Predictions of a model fitted to DFT for real and hypothetical materials (not first-principles results)

According to ML-r²SCAN, a stack with a mixed oxide of titanium (75%) and scandium (25%) between amorphous SiO2 and amorphous HfO2 (remark: a learned potential made the glass; this method failed a lab check; the HfO2 is largely crystalline) has a threshold voltage shift of -0.066 V. According to ML-r²SCAN, a stack with a mixed oxide of tantalum (75%) and tin (25%) between amorphous SiO2 and amorphous HfO2 (remark: a learned potential made the glass; this method failed a lab check; the HfO2 is largely crystalline) has a threshold voltage shift of -0.218 V. According to ML-r²SCAN, a stack with a mixed oxide of cerium (50%) and germanium (50%) between amorphous SiO2 and amorphous HfO2 (remark: a learned potential made the glass; this method failed a lab check; the HfO2 is largely crystalline) has a threshold voltage shift of -0.401 V. At the ML-r²SCAN level, amorphous SiO2/HfO2 with an oxide layer of 75% Pm and 25% Y (remark: a learned potential made the glass; this method failed a lab check; the HfO2 is largely crystalline) shows a threshold voltage shift of -0.521 V. At the ML-r²SCAN level, a stack with a mixed oxide of phosphorus (75%) and tantalum (25%) between amorphous SiO2 and amorphous HfO2 (remark: a learned potential made the glass; this method failed a lab check; the HfO2 is largely crystalline) shows a threshold voltage shift of -0.524 V. According to ML-r²SCAN, a stack with a mixed oxide of lanthanum (75%) and beryllium (25%) between amorphous SiO2 and amorphous HfO2 (remark: a learned potential made the glass; this method failed a lab check; the HfO2 is largely crystalline) has a threshold voltage shift of -0.515 V. According to ML-r²SCAN, a stack with a mixed oxide of neodymium (50%) and titanium (50%) between amorphous SiO2 and amorphous HfO2 (remark: a learned potential made the glass; this method failed a lab check; the HfO2 is largely crystalline) has a threshold voltage shift of -0.301 V. According to ML-r²SCAN, a stack with a mixed oxide of barium (75%) and lutetium (25%) between amorphous SiO2 and amorphous HfO2 (remark: a learned potential made the glass; this method failed a lab check; the HfO2 is largely crystalline) has a threshold voltage shift of -1.128 V. At the ML-r²SCAN level, a stack with a mixed oxide of titanium (75%) and yttrium (25%) between amorphous SiO2 and amorphous HfO2 (remark: a learned potential made the glass; this method failed a lab check; the HfO2 is largely crystalline) shows a threshold voltage shift of -0.119 V. At the ML-r²SCAN level, a stack with a mixed oxide of boron (50%) and gadolinium (50%) between amorphous SiO2 and amorphous HfO2 (remark: a learned potential made the glass; this method failed a lab check; the HfO2 is largely crystalline) shows a threshold voltage shift of -0.315 V. At the ML-r²SCAN level, a stack with a mixed oxide of titanium (75%) and silver (25%) between amorphous SiO2 and amorphous HfO2 (remark: a learned potential made the glass; this method failed a lab check; the HfO2 is largely crystalline) shows a threshold voltage shift of -0.377 V. According to ML-r²SCAN, a stack with a mixed oxide of protactinium (75%) and strontium (25%) between amorphous SiO2 and amorphous HfO2 (remark: a learned potential made the glass; this method failed a lab check; the HfO2 is largely crystalline) has a threshold voltage shift of -0.366 V. According to ML-r²SCAN, a stack with a mixed oxide of tantalum (75%) and calcium (25%) between amorphous SiO2 and amorphous HfO2 (remark: a learned potential made the glass; this method failed a lab check; the HfO2 is largely crystalline) has a threshold voltage shift of -0.316 V. At the ML-r²SCAN level, a stack with a mixed oxide of titanium (75%) and lanthanum (25%) between amorphous SiO2 and amorphous HfO2 (remark: a learned potential made the glass; this method failed a lab check; the HfO2 is largely crystalline) shows a threshold voltage shift of -0.219 V. At the ML-r²SCAN level, amorphous SiO2/HfO2 with an oxide layer of 75% Ge and 25% B (remark: a learned potential made the glass; this method failed a lab check; the HfO2 is largely crystalline) shows a threshold voltage shift of -0.106 V. According to ML-r²SCAN, the a-SiO2/a-HfO2 interface with TmO_x interlayer (Tm dose 3.6×10¹⁴ cm⁻²) (remark: a learned potential made the glass; this method failed a lab check; the HfO2 is largely crystalline) has a threshold voltage shift of -0.244 V. At the ML-r²SCAN level, a stack with a mixed oxide of samarium (75%) and boron (25%) between amorphous SiO2 and amorphous HfO2 (remark: a learned potential made the glass; this method failed a lab check; the HfO2 is largely crystalline) shows a threshold voltage shift of -0.404 V. At the ML-r²SCAN level, amorphous SiO2/HfO2 with an oxide layer of 75% Al and 25% In (remark: a learned potential made the glass; this method failed a lab check; the HfO2 is largely crystalline) shows a threshold voltage shift of 0.093 V. According to ML-r²SCAN, a stack with a mixed oxide of sodium (50%) and vanadium (50%) between amorphous SiO2 and amorphous HfO2 (remark: a learned potential made the glass; this method failed a lab check; the HfO2 is largely crystalline) has a threshold voltage shift of -1.096 V. At the ML-r²SCAN level, a-SiO2/GeO_x/a-HfO2 (remark: a learned potential made the glass; this method failed a lab check; the HfO2 is largely crystalline) shows a threshold voltage shift of -0.060 V. At the ML-r²SCAN level, amorphous SiO2/HfO2 with an oxide layer of 75% Yb and 25% Sr (remark: a learned potential made the glass; this method failed a lab check; the HfO2 is largely crystalline) shows a threshold voltage shift of -0.528 V. At the ML-r²SCAN level, amorphous SiO2/HfO2 with an oxide layer of 75% Ge and 25% Nb (remark: a learned potential made the glass; this method failed a lab check; the HfO2 is largely crystalline) shows a threshold voltage shift of -0.105 V. According to ML-r²SCAN, a stack with a mixed oxide of terbium (75%) and scandium (25%) between amorphous SiO2 and amorphous HfO2 (remark: a learned potential made the glass; this method failed a lab check; the HfO2 is largely crystalline) has a threshold voltage shift of -0.359 V. At the ML-r²SCAN level, a stack with a mixed oxide of praseodymium (75%) and zirconium (25%) between amorphous SiO2 and amorphous HfO2 (remark: a learned potential made the glass; this method failed a lab check; the HfO2 is largely crystalline) shows a threshold voltage shift of -0.493 V.